Please note that all values here are machine-learned estimates of the indicated method's results, not actual calculations or measurements. Some random noise has been added.

Next is the nearest-neighbour configuration of one Ta atom in an interstitial position and an interstitial Li atom in silicon, where estimated HSE06 puts the neutral-state binding energy at 0.95 eV.
Estimated overall cluster binding energy (all species neutral, positive when more stable than the fully separated parts) for a vacancy decorated with one N and three Ga on adjacent substitutional sites in Si (estimated HSE06): 6.2 eV.
For a system consisting of a single Al2V defect in germanium, the estimated HSE06 cluster binding energy (isolated neutral vacancy and dopants minus the neutral cluster) is 0.8 eV.
The estimated HSE06 functional places the neutral-state binding energy for a defect pair in germanium with Sb on a host lattice site next to one B atom in place of a host Ge atom at about 1.17 eV.
The estimated HSE06 functional places the neutral-state binding energy for the Ge monovacancy and Pd occupying one Ge site side by side in SiGe (F-43m) at about 1.6 eV.
Evaluating the pairwise binding energy for the first-neighbour pair formed by substitutional Pt on the Si site and the Pt_Si substitutional defect in Si (Fd-3m) (remark: all defects neutral) with estimated HSE06 gives 0.5 eV.
The estimated HSE06 value of the neutral binding energy (referenced to the two isolated neutral defects, positive if pairing is favoured) for the first-neighbour pair formed by one Zn atom in an interstitial position and an interstitial Mo atom in Si is 1.19 eV.
Estimated HSE06 | a vacancy decorated with four Mg on adjacent substitutional sites in germanium with interstitial Hf attached (remark: all defects neutral) | incremental interstitial binding energy | 1.93 eV
In the case of a vacancy decorated with two P on adjacent substitutional sites in Si after capturing an interstitial vanadium atom (remark: all defects neutral), the binding energy of the added interstitial from estimated HSE06 is 3.0 eV.
For the F_i defect paired with the As_Si substitutional defect at nearest-neighbour distance in SiGe, the complex binding energy (sum of the two neutral formation energies minus that of the neutral pair) expected from estimated HSE06 is about 1.4 eV.
Going by estimated HSE06, the neutral binding energy (referenced to the two isolated neutral defects, positive if pairing is favoured) for the first-neighbour pair formed by substitutional O on the Ge site and the Be-on-Si substitution in SiGe (F-43m) should be 2.06 eV.
The estimated HSE06 prediction for the incremental interstitial binding energy of the ZnV cluster in Si (Fd-3m) after capturing interstitial Pt (remark: all defects neutral) is about 4.26 eV.
